1. NaIn2Bi2OsO10 (space group P2_1/c): ML-r²SCAN r2SCAN-BTE orientationally averaged lattice thermal conductivity at 300 K in the isotopically pure limit 1.79 W m⁻¹ K⁻¹
2. Ba2OSe (space group Pmn2_1), calculated at 300 K: ML-r2SCAN+rVV10 isotopically pure lattice thermal conductivity 1.74 W m⁻¹ K⁻¹
3. Zn4BeO5 (space group Cmc2_1): ML-r2SCAN+rVV10 r2SCAN-BTE orientationally averaged lattice thermal conductivity at 300 K in the isotopically pure limit 18.9 W m⁻¹ K⁻¹
4. Mg6NiCrO8 (space group Amm2), calculated at 300 K: ML-r2SCAN+U isotopically pure lattice thermal conductivity 21.1 W m⁻¹ K⁻¹
5. CoAl2O4 (space group C2), at 300 K: ML-r2SCAN+U isotopically pure lattice thermal conductivity 23.5 W m⁻¹ K⁻¹
6. BaSrMg2S4 (space group P2/m), at 300 K: ML-r2SCAN+rVV10 isotopically pure lattice thermal conductivity 2.25 W m⁻¹ K⁻¹
7. Ba2Y2O7 (space group Imma), at 300 K: ML-r²SCAN isotopically pure lattice thermal conductivity 2.18 W m⁻¹ K⁻¹
8. RaSb2O6 (space group Cmcm), calculated at 300 K: ML-r2SCAN+U isotopically pure lattice thermal conductivity 6.0 W m⁻¹ K⁻¹
9. MgCd2Te3 (space group Cmc2_1): ML-r2SCAN+rVV10 r2SCAN-BTE orientationally averaged lattice thermal conductivity at 300 K in the isotopically pure limit 3.4 W m⁻¹ K⁻¹
10. ZnSnP2 (space group I-42d), calculated at 300 K: ML-r²SCAN isotopically pure lattice thermal conductivity 44 W m⁻¹ K⁻¹
11. KLaZnGe2Pb4Se7 (space group I41/amd), at 300 K: ML-r2SCAN+rVV10 isotopically pure lattice thermal conductivity 0.70 W m⁻¹ K⁻¹
12. La3YO6 (space group R-3), calculated at 300 K: ML-r²SCAN isotopically pure lattice thermal conductivity 7.1 W m⁻¹ K⁻¹